1. Mg8Zr5Ti35Co28Ni4 in R3, no. 146: ML-DFT (r2SCAN) elastic constant (C44) 60.4 GPa